In place of calculations or measurements, all entries below give a machine-learned model's estimate of what the named method would yield. Some random noise has been added.

In the case of the W(110)-on-ScB2(10-11) interface carrying 0.83 ML of carbon (remark: this method has passed no lab check, and failed one on pairs that react), the work of adhesion (energy per area to part the interface into relaxed surfaces, leaving the impurity where the energy is lower) from surrogate r2SCAN+rVV10 is about 4.3 J m-2.
For the vacancy–Ru complex (V<sub>O</sub>–Ru<sub>Zr</sub>) in monoclinic ZrO<sub>2</sub> (P2<sub>1</sub>/c, No. 14), the surrogate HSE06 binding energy (positive means attraction) for neutral pair from neutral constituents is about 3.49 eV.
The short answer is that the surrogate r2SCAN interfacial work of separation (both surfaces relaxed, impurity retained by the one that binds it more strongly) for In(101)/HfSi(111) with 3.1 atoms/nm² of hydrogen between film and substrate (remark: not checked against measurements) is 0.87 J m-2.
Note on interstitial sodium in the interfacial region of TiNi2Ga/Ge(110) (remark: an idealized interface): interfacial segregation energy with surrogate r2SCAN is -0.74 eV.
According to surrogate HSE06, the E<sub>b</sub> (neutral pair from neutral constituents, > 0 is attractive) for a Zn vacancy next to Mg on the Zn site in wurtzite zinc oxide (P6<sub>3</sub>mc) equals 0.66 eV.
Result for a single scandium interstitial at the Si(110) face beneath a layer of HfGe (remark: an idealized interface), surrogate r2SCAN level, dopant segregation energy: -2.97 eV.
Note on the Re(0001)/Mo2C(111) stack with nitrogen at an areal density of 8.2 nm^-2 between the layers (remark: this method has passed no lab check, and failed one on pairs that react): relaxed work of separation (impurity left on the energetically preferred surface) with surrogate r2SCAN+rVV10 is 3.1 J m-2.
For one molybdenum atom in an interstitial position at the interface of Si(001) with an overlayer of Pb (remark: an idealized interface), we find the surrogate r2SCAN segregation energy to be about -0.7 eV.
The value we adopt for the surrogate r2SCAN+rVV10 relaxed work of adhesion of the Re(0001)/NbN(001) interface after the addition of hydrogen at a dose of 1.1e15 cm^-2 (remark: this method has passed no lab check, and failed one on pairs that react) is 1.5 J m-2.
Here the binding energy (positive if they attract) (between neutral defects) for Pd on Si's site next to interstitial F in diamond cubic Si (Fd-3m) is given by surrogate HSE06 as 1.7 eV.
Here the interfacial segregation energy (energy at the preferred interface site, taking the semiconductor interior as zero) for an interstitial nickel atom in the interfacial region of a-Tm0.9Zn0.1O1.45/Ge(001) (remark: an idealized interface; a learned potential made the glass) is given by surrogate r2SCAN as about -1.67 eV.
For a system consisting of a pair made of a Mn atom occupying a Ga lattice site and a Bi atom occupying a N lattice site (Mn_Ga–Bi_N) in gallium nitride (GaN), the surrogate HSE06 pair binding energy (neutral defects, positive means attraction) is 2.2 eV.
In the surrogate r2SCAN description of the Co(0001)/YOF(0001) junction incorporating fluorine impurities at 6.7e14 cm⁻² (remark: not checked against measurements), the work of adhesion (energy per area to part the interface into relaxed surfaces, leaving the impurity where the energy is lower) is 0.5 J m-2.
Surrogate HSE06 puts the binding energy (positive if they attract) (between neutral defects) for C on Ge's site next to Si on O's site in rutile GeO2 (P42/mnm) at about 2.82 eV.
Note on one sulfur atom in an interstitial position at the junction of Nb and Si(110) (remark: an idealized interface): solute segregation energy (energy with the dopant at its preferred interface site less that with it in the semiconductor) with surrogate r2SCAN is -1.1 eV.
For a complex of carbon substituting for silicon and platinum substituting for silicon (C$_{Si}$–Pt$_{Si}$) in zinc blende Si$_{0.5}$Ge$_{0.5}$ (alloy in an ordered configuration), we find the surrogate HSE06 E$_{bind}$ for neutral defects (positive = bound) to be 0.4 eV.
